Rough figures, taken from calculations and perturbed at random

approximate HSE predicts that V_Si-mediated Sb_Si diffusion in silicon carbide [F-43m] (3C, q=+1, unpaired electrons: 2) has a migration barrier for 3D percolation of 6.56 eV.

approximate HSE gives Pd interstitial migration in alumina [C2/m] (θ-phase, q=+2) a migration energy barrier along the [0 1 0] direction of 0.86 eV.